Predictions of a model fitted to DFT for possibly hypothetical materials (not calculations)

ML-DFT-r2SCAN run on Ba3Y2O6 (I4/m), at 300 K finished: isotopically pure lattice thermal conductivity = 2.15 W/(m K)
ML-r2SCAN+rVV10 run on trigonal AgLi₂B₃O₆ (P3₁21), temperature: 300 finished: mean lattice thermal conductivity with one isotope of each element at 300 K by the Boltzmann equation in r2SCAN = 2.40 W/(m K)